Machine-learning estimates, not calculations

- Ni3Sn4(100) (C2/m) grown on ScAs(100) (Fm-3m): ML-estimated r2SCAN+rVV10 interfacial work of separation 1.96 J/m²